Estimates, from a fitted model

# ML-estimated static dielectric constant ε_s; ML-estimated thermal conductivity k [W/(m K)]; ML-estimated band gap [electron-volts]; ML-estimated bulk modulus [GPa]; ML-estimated highest phonon frequency [cm⁻¹]
MgAs2 = 13 3.98 1.58 41.1 310
B2 Ba9 Nb3 O24 Pr3 = 24 1.15 3.85 95 1100
Gd1 K1 O12 V4 = 11 2.52 2.62 62 980
Ge2 O7 Pr2 = 13 2.16 4.73 126 840
Ba1 Mn1 O6 Te1 = 11 3.43 2.38 91 710
Ge3 Na4 O12 Ti2 (R-3c) = 12 2.69 3.95 81 900
Ba1 Fe1 Nd2 O5 = 25 1.74 1.82 117 680
Co2 Ni1 O6 Ti1 = 16 4.82 1.64 198 710
Co1 O4 Rh1 Zn1 = 11 5.7 1.93 189 630
Cu1.5Ni0.5O = 9 3.74 2.15 114 570
Ca2 Mg1 Mo1 O6 (P21/c) = 20 3.29 2.73 141 810
Be0.12Mg0.88O = 10 14.4 7.65 164 650